Values estimated by a neural network for possibly hypothetical materials (not first-principles results).

With ML-r²SCAN+rVV10, we obtain for ZrGeTe3 (space group R-3) a plasma frequency ωp of 0.66 eV.
With ML-r2SCAN meta-GGA, we obtain for PtTlF6 (space group P-1) a hole effective mass mh* of 7.7 m0.
Calculations on RaAgSeF (space group P4/nmm) with ML-HSE06 hybrid DFT yield a predicted VBM–CBM gap of 2.14 eV.
With ML-r²SCAN+rVV10, we obtain for Al(001) on NiGe(111) (MnP structure) (remark: this method failed a lab check) a reversible work per unit area to separate the interface into two free surfaces of 2.31 J/m².
Calculations on the (010) surface of Al2Mo3O12 (space group C2/c) with ML-RPBE yield an E_ads of CO (RPBE) of -0.41 eV.
With ML-r²SCAN+rVV10, we obtain for a-Al0.48Ti0.29Hf0.23O1.76 (remark: a learned potential made the glass) a mass density ρm of 5.17 g/cm3.
Calculations on the (001) face of Co2NiSrF8 (space group P2/m) (from the bulk band edges) with ML-r²SCAN+U yield a VBM depth below vacuum of 6.56 eV.
With an ML model of a dielectric-dependent hybrid + spin-orbit coupling, we obtain for the Sr0.5Ca0.5ZrO3/Ba0.5Sr0.5TiO3 heterojunction, strained to LaScO3 (001) (remark: this method failed a lab check) a conduction band lineup (Ba0.5Sr0.5TiO3 measured from Sr0.5Ca0.5ZrO3) of -1.91 eV.